Surrogate-model predictions

Formula, Functional, Work of separation (WoS) [J/m2]
tetragonal YSi₂ (001) on an orthorhombic Pd₃Te₂ (110) substrate, ML-r2SCAN+rVV10, 2.7
trigonal PtSe₂ (0001) on a cubic CoSi (100) substrate, ML-r2SCAN+rVV10, 1.2